README: all listed values are machine-learned estimates of what the stated method would give and should not be cited as calculations or measurements. Some random noise has been added.

We report the estimated r2SCAN work of separation after relaxation for the TiN(001)/CoSi(001) (FeSi structure) boundary decorated with O at 6.5 atoms per nm² (remark: not checked against measurements) as about 1.02 J/m2.
Evaluating the interfacial segregation energy for a single O interstitial located at the Si(111)/Li boundary (remark: an idealized interface) with estimated r2SCAN gives -2.3 eV.
Result for Ag(111) in contact with Ti-ended Ti2SC(0001) (211 MAX structure) across an interface containing 9.7 atoms of Cl per square nanometre (remark: this method has passed no lab check, and failed one on pairs that react), estimated r2SCAN+rVV10 level, relaxed work of separation (impurity left on the energetically preferred surface): about 0.6 J/m2.
For a complex of a single Be atom replacing Ge and Sr occupying one Si site at nearest-neighbour separation in SiGe, ordered as zinc blende (the real alloy is random), the neutral-pair binding energy (positive when the pair is more stable than its separate neutral parts) at the estimated HSE06 level of theory is 1.78 eV.
The table lists the estimated r2SCAN+rVV10 film-substrate work of separation (including relaxation, with the impurity remaining on the surface where it is more stable) for a layer of Cr(110) on a substrate of VSi-ended A15-type V3Si(001) with a sheet density of 3.8e14 S atoms per cm² sandwiched between them (remark: this method has passed no lab check, and failed one on pairs that react) as 3.1 J/m².
The estimated r2SCAN+rVV10 prediction for the separation energy per unit area (after relaxation, impurity kept on the side that minimizes the energy) of rutile-type IrO2(100) covered first with 1.4 atoms/nm² of F and then with TiAl(101) (remark: this method has passed no lab check, and failed one on pairs that react) is 5.22 J/m2.
Based on estimated HSE06, the defect-defect binding energy for the nearest-neighbour pair of substitutional Be on the Ge site and Ca occupying one Ge site in SiGe, ordered as zinc blende (the real alloy is random) (remark: all defects neutral) is estimated at 1.0 eV.
We consider an extra F atom between lattice sites as a nearest neighbour of H at a site normally held by S in WS2 (P63/mmc), for which the estimated HSE06 neutral-state binding energy is about 2.0 eV.
Note on quartz-type SiO2(0001) covered first with S at a coverage of 1/2 ML and then with Co(0001) (remark: this method failed a lab check: a work of adhesion's change between two substrates): relaxed adhesion energy (work per area to split the interface, minimized over which surface keeps the impurity) with estimated r2SCAN+rVV10 is 0.50 J/m².
System: Mg substituting for Si at the buried interface of Zn-covered Si(111) (remark: an idealized interface); functional: estimated r2SCAN; segregation energy: about -1.5 eV.
If you need the binding energy (drop in energy from two distant neutral defects to one neutral pair) for substitutional Si on the Ca site next to a single Zr interstitial in fluorite CaF2, estimated HSE06 gives about 1.33 eV.
For one Na atom in an interstitial position at the Ge(001) face beneath a layer of Lu3Si5 (remark: an idealized interface), we find the estimated r2SCAN interfacial dopant segregation energy to be -1.4 eV.
